Properties predicted by machine learning for materials that may not exist.

Calculations on the (011) surface of Nb2SiNSe2 [Pmmm] with ML-DFT-r2SCAN yield a work function of 5.0 eV.
Calculations on a (100)-oriented tetragonal Ga5ScLa4 surface [P4/mmm] with an ML model of the study of adsorption in HSE06+D4 (starting from r²SCAN+rVV10's structures) yield an adsorption energy of C by HSE06+D4 of 2.1 eV.
Calculations on S67As18Ge15 glass with an ML model of a learned potential yield a density of 2.6 g/cm³.
With ML-DFT-r2SCAN, we obtain for neutral V_{Sr} in tetragonal Ir2SrP2 [I4/mmm] (Sr-rich) a formation energy of 2.4 eV.
With ML-r²SCAN+rVV10, we obtain for trigonal Mo3WTe2Se6 [P3m1] a shear modulus of 34 GPa.
Calculations on W_{Nb} in rhombohedral NaNbO3 (sodium niobium oxide) [R3c] with ML-r²SCAN with HSE06 band edges (remark: further charges may be stable) yield a transition level above valence band (+1/0) of 4.0 eV.
Calculations on amorphous Ga39Te43Ag12S6 with ML-r²SCAN+rVV10 (remark: a learned potential made the glass) yield a Young's modulus of 40 GPa.
Calculations on triclinic GaAl2BeKP2Se3 [P-1] with ML-r²SCAN and r²SCAN+rVV10 yield a static dielectric constant of 9.
Calculations on hexagonal MoW2Se6 [P-6m2] with ML-r²SCAN and r²SCAN+rVV10 yield an electronic permittivity of 12.
With ML-DFT-r2SCAN, we obtain for Ga in Au at 600 K a free energy of segregation to grain boundaries of -0.3 eV.
With ML-r²SCAN+rVV10 with HSE06 band edges, we obtain for Fm-3m SrF2(111) on I-42d MgGeP2(100) a valence offset (film less substrate) of -5.2 eV.
Calculations on the junction between Al0.25Ga0.75As0.8125P0.1875 and Ga0.9375In0.0625As, (110) orientation, at the in-plane lattice constant of Ge with ML-HSE06 + SOC (remark: this method failed a lab check) yield an electron barrier from the first layer into the second of -0.3 eV.
With ML-DFT-HSE06, we obtain for S91Si7Sb2 glass (remark: a learned potential made the glass) an estimated gap without tail states of 3.2 eV.
With ML-r²SCAN+U, we obtain for tetragonal MnYSr2O5 [P4/nmm] (remark: without LO-TO splitting) a highest zone-center phonon of 687 cm⁻¹.
With ML-r²SCAN+rVV10, we obtain for P4/nmm SnO(001) on Cmc21 K2Se3(110) (remark: this method failed a lab check) a work of separation of 0.2 J/m².
With ML-DFT-HSE06, we obtain for tetragonal NdCsTe4 [P4/nbm] (remark: 4f levels left out) an estimated band gap of 0.8 eV.